# ML estimates for real and hypothetical materials (not simulated directly)

a film of rutile RuO₂ (101) on rhombohedral PdCoO₂ (0001) was studied in ML-r2SCAN+rVV10 (remark: this method failed a lab check), where its ideal work of separation (W_sep) equals 3.50 J m-2.